Estimates for ideal, clean interfaces

LaRu2(100) on a MoO3(100) substrate was studied in ML-predicted r2SCAN+rVV10 (remark: this method failed a lab check: work of separation), where its work per unit area to separate the interface into two free surfaces equals 3.37 J/m².

Within ML-predicted r2SCAN+rVV10, Ir2Si(001) on a TiRe(110) substrate is found to have a work per unit area to separate the interface into two free surfaces of 5.09 J/m².

CoPt(001) on an InS(010) substrate was studied in ML-predicted r2SCAN+rVV10 (remark: this method failed a lab check: work of separation), where its work per unit area to separate the interface into two free surfaces equals 2.89 J/m².

Within ML-predicted r2SCAN+rVV10, P63/mmc TaS2(0001) on P-6m2 LiPd(10-10) is found to have a work per unit area to separate the interface into two free surfaces of 2.12 J/m².